Approximate values: calculated results with some random noise added.

Checked the approximate r2SCAN with HSE06 band edges hole barrier for VNi2Ga on 6H-SiC(0001) (remark: this method failed its lab check) and got 1.8 eV.
Method: approximate r2SCAN with HSE06 band edges; property: hole barrier; structure: YSb on Ge(001) (remark: this method failed its lab check); value: -0.18 eV.
Approximate r2SCAN with HSE06 band edges hole barrier for NbO on a ZnO(000$\bar{1}$) substrate (remark: this method failed its lab check): about 3.57 eV.
The approximate r2SCAN with hybrid band edges prediction for the hole barrier of the amorphous Al$_{0.9}$Zr$_{0.1}$O$_{1.33}$N$_{0.15}$/GaN insulator-semiconductor interface (remark: a learned potential made the glass) is 0.86 eV.
At the approximate r2SCAN+rVV10 with HSE06 band edges level, the hole barrier for monolayer antimonene on Ru(0001) (remark: this method failed a lab check: a barrier's change between two contacts, against spectra) is about 1.34 eV.
Method: approximate r2SCAN with HSE06 band edges; property: hole barrier; structure: Fe on a Si(110) substrate; value: 0.3 eV.
Note on R$\bar{3}$m Sb(01$\bar{1}$5)/I4mm BaSrTi$_{2}$O$_{6}$(110) [perovskite (100)] (remark: this method failed a lab check: a barrier's change between two metals on one substrate): hole barrier with approximate r2SCAN+rVV10 with HSE06 band edges is 3.0 eV.
Method: approximate r2SCAN+rVV10 with HSE06 band edges; property: hole barrier; structure: Pbam Y4C5(010) on P63mc GaN(0001)A (remark: this method failed a lab check: a barrier's change between two metals on one substrate); value: 2.70 eV.
Approximate r2SCAN with HSE06 band edges predicts the hole barrier for V$_{3}$Pt on an InP(001) substrate (remark: this method failed its lab check) to be 0.1 eV.
